amorphous As55Zn45 oxide by ML-r2SCAN+rVV10 (remark: a learned potential made the glass) → density 4.76 g/cm³
glassy (BaO)₀.₇₂₂(La₂O₃)₀.₁₁₁(TiO₂)₀.₁₆₇ by ML-r2SCAN+rVV10 (remark: a learned potential made the glass) → density 5.42 g/cm³
amorphous Na55In45 oxide by ML-r2SCAN+rVV10 (remark: a learned potential made the glass) → density 4.91 g/cm³
a-Ti₆₄Zr₁₈Ca₁₈ (at.%) by ML-r²SCAN (remark: a learned potential made the glass) → density 4.03 g/cm³
a-Fe₆₃Ga₁₉B₁₈ (at.%) by ML-r²SCAN (remark: a learned potential made the glass) → density 7.42 g/cm³
amorphous Al43Si35Hf22 oxynitride with 36% N by ML-r2SCAN+rVV10 (remark: a learned potential made the glass) → density 4.74 g/cm³
glassy Ge₃₉As₃₇Te₂₄ (at.%) by ML-r2SCAN+rVV10 (remark: a learned potential made the glass) → density 5.24 g/cm³
amorphous Nb58Ga27S15 oxide by ML-r2SCAN+rVV10 (remark: a learned potential made the glass) → density 4.04 g/cm³
amorphous Si71Hf29 oxide by ML-r2SCAN+rVV10 (remark: a learned potential made the glass) → density 3.98 g/cm³
glassy (ZnO)₀.₆₅(In₂O₃)₀.₁₃₁(Ga₂O₃)₀.₁₁₉(SiO₂)₀.₁ by ML-r2SCAN+rVV10 (remark: a learned potential made the glass) → density 5.52 g/cm³
glassy (GeO₂)₀.₆₁₃(MgO)₀.₃₁₂(B₂O₃)₀.₀₇₅ by ML-r2SCAN+rVV10 (remark: a learned potential made the glass) → density 3.79 g/cm³
amorphous Ti63Al22Zn15 oxide by ML-r2SCAN+rVV10 (remark: a learned potential made the glass) → density 3.97 g/cm³